Estimates from a network trained on simulations for known or invented materials:

ML-r2SCAN predicts that Ca2OZn (P21/m) has a mean sound speed of 3.0 km/s.